Machine-learning estimates, not calculations

At the ML-r2SCAN+rVV10 level, Cmcm YGe(001) on P6/mmm MgB2(10-11) shows a work of separation (WoS) of 1.73 J/m2. According to ML-r2SCAN+rVV10, Ru (10-10) [P6_3/mmc]/RbTbS2 (10-11) [R-3m] (remark: this method failed a lab check: work of separation) has a work of separation (WoS) of 1.38 J/m2. According to ML-r2SCAN+rVV10, CoAl (100) [Pm-3m]/YCu5 (10-10) [P6/mmm] has a work of separation (WoS) of 4.09 J/m2. According to ML-r2SCAN+rVV10, ZrSi2 (010) [Cmcm]/Ge (110) [Fd-3m] (remark: this method failed a lab check: work of separation) has a work of separation (WoS) of 2.5 J/m2. At the ML-r2SCAN+rVV10 level, K(110) on HfSiO4(101) (zircon structure) (remark: this method failed a lab check: a work of adhesion's change between two substrates) shows an interfacial cleavage energy of 0.92 J/m2. At the ML-r2SCAN+rVV10 level, LaCrO3 (001) [Pnma]/SrTa2O6 (100) [Pnma] shows a work of separation (WoS) of 2.66 J/m2. According to ML-r2SCAN+rVV10, MoSe2 (0001) [P6_3/mmc]/BaSi2O5 (100) [Pnma] has a work of separation (WoS) of 0.24 J/m2. At the ML-r2SCAN+rVV10 level, P63/mmc Zr2InN(0001) on Pm-3m TiRe(110) shows a work of separation (WoS) of 4.67 J/m2. According to ML-r2SCAN+rVV10, P63/mmc La(0001) on Pm-3m AuZn(110) has a work of separation (WoS) of 2.62 J/m2. According to ML-r2SCAN+rVV10, Fm-3m La(100) on I4/mcm Co2B(101) has a work of separation (WoS) of 3.63 J/m2. According to ML-r2SCAN+rVV10, P-6m2 ZrTe(11-20) on P42/mnm RuO2(110) has a work of separation (WoS) of 3.77 J/m2. At the ML-r2SCAN+rVV10 level, I4/mmm Ba2ZnN2(001) on R-3m RbTmS2(0001) shows a work of separation (WoS) of 0.33 J/m2. According to ML-r2SCAN+rVV10, YVO4 (100) [I4_1/amd]/GeSb2Te4 (0001) [R-3m] has a work of separation (WoS) of 0.31 J/m2. At the ML-r2SCAN+rVV10 level, P42/mnm MnF2(100) on Fm-3m CaS(100) shows a work of separation (WoS) of 0.63 J/m2. According to ML-r2SCAN+rVV10, VNi3 (001) [I4/mmm]/Fe4N (100) [Pm-3m] has a work of separation (WoS) of 5.06 J/m2. At the ML-r2SCAN+rVV10 level, V2O5 (001) [P2_1/m]/BeS (111)B [F-43m] shows a work of separation (WoS) of 0.89 J/m2. According to ML-r2SCAN+rVV10, BaS3 (001) [P-42_1m]/K2PdCl4 (001) [P4/mmm] has a work of separation (WoS) of 0.21 J/m2. At the ML-r2SCAN+rVV10 level, P4/nmm TmOI(001) on F-43m BP(110) shows a work of separation (WoS) of 0.2 J/m2. According to ML-r2SCAN+rVV10, Pm-3m FeCo(110) on P4/mmm TiAl(110) has a work of separation (WoS) of 4.16 J/m2. At the ML-r2SCAN+rVV10 level, TaN (11-20) [P-6m2]/Ge (111) [Fd-3m] (remark: this method failed a lab check: work of separation) shows a work of separation (WoS) of 2.3 J/m2. According to ML-r2SCAN+rVV10, Pm-3m HoMg(100) on I4/mmm CaO2(001) (remark: this method failed a lab check: work of separation) has a work of separation (WoS) of 8.37 J/m2. At the ML-r2SCAN+rVV10 level, SrMg2As2 (0001) [P-3m1]/RbNdO2 (0001) [R-3m] shows a work of separation (WoS) of 0.27 J/m2. According to ML-r2SCAN+rVV10, Yb (100) [Fm-3m]/Bi2Se3O10 (110) [C2/c] (remark: this method failed a lab check: work of separation) has a work of separation (WoS) of 2.02 J/m2. According to ML-r2SCAN+rVV10, Hf3AlN (010) [Cmcm]/AlP (110) [F-43m] (remark: this method failed a lab check: work of separation) has a work of separation (WoS) of 2.8 J/m2.